Surrogate-model predictions

P-62m TaN(10-10) with a P-31m Ta2N(10-10) overlayer | ML-predicted r2SCAN+rVV10 | ideal work of separation (W_sep): 4.96 J/m^2
Fm-3m Xe(111) with an Aem2 Ta3S2(010) overlayer | ML-predicted r2SCAN+rVV10 (remark: this method failed a lab check: work of separation) | ideal work of separation (W_sep): 0.17 J/m^2
Fm-3m HoTe(100) with a Pm-3m ZrIr3(100) overlayer | ML-predicted r2SCAN+rVV10 | ideal work of separation (W_sep): 2.99 J/m^2
Pnnm CaBr2(010) with a P6/mmm VB2(10-12) overlayer | ML-predicted r2SCAN+rVV10 (remark: this method failed a lab check: work of separation) | ideal work of separation (W_sep): 1.11 J/m^2
P-3m1 La2O2S(01-11) on P63/m Si3N4(10-10) | ML-predicted r2SCAN+rVV10 | ideal work of separation (W_sep): 1.57 J/m^2
Pbcm PbO(100) with a Cmcm HfSi2(001) overlayer | ML-predicted r2SCAN+rVV10 (remark: this method failed a lab check: work of separation) | ideal work of separation (W_sep): 0.51 J/m^2
R-3m RbNdSe2(10-14) with a P4_2/mnm IrO2(110) overlayer | ML-predicted r2SCAN+rVV10 (remark: this method failed a lab check: work of separation) | ideal work of separation (W_sep): 1.38 J/m^2
P6_3/mmc MgMoN2(0001) with a R-3m PtCoO2(0001) overlayer | ML-predicted r2SCAN+rVV10 (remark: this method failed a lab check: work of separation) | ideal work of separation (W_sep): 4.64 J/m^2
P4/nmm NdSF(001) with a P4/mmm TiAl(110) overlayer | ML-predicted r2SCAN+rVV10 (remark: this method failed a lab check: work of separation) | ideal work of separation (W_sep): 1.87 J/m^2
I4/mmm NbGa3(001) with a Pm-3m TaIr3(110) overlayer | ML-predicted r2SCAN+rVV10 | ideal work of separation (W_sep): 4.65 J/m^2
C2/m Ni3Sn4(001) with an I4/mmm ZrAl3(001) overlayer | ML-predicted r2SCAN+rVV10 | ideal work of separation (W_sep): 2.75 J/m^2
Ti-terminated Ti2SnC(0001) (211 MAX type) with an Ag(001) overlayer | ML-predicted r2SCAN+rVV10 (remark: this method has passed no lab check, and failed one on pairs that react) | separation work: 3.38 J/m^2
P-3m1 Ge2As2Te5(0001) with a P6/mmm AlB2(10-11) overlayer | ML-predicted r2SCAN+rVV10 (remark: this method failed a lab check: work of separation) | ideal work of separation (W_sep): 0.56 J/m^2
TaN-terminated Ta2N(−12−11) (ε-Fe2N type) with a Pt(111) overlayer | ML-predicted r2SCAN+rVV10 (remark: this method has passed no lab check, and failed one on pairs that react) | separation work: 5.02 J/m^2
P-3m1 Ag2BaS2(0001) with a Fm-3m Pt(111) overlayer | ML-predicted r2SCAN+rVV10 (remark: this method failed a lab check: work of separation) | ideal work of separation (W_sep): 1.59 J/m^2
R-3m KSmS2(0001) with a Cmcm ZrTe5(010) overlayer | ML-predicted r2SCAN+rVV10 (remark: this method failed a lab check: work of separation) | ideal work of separation (W_sep): 0.27 J/m^2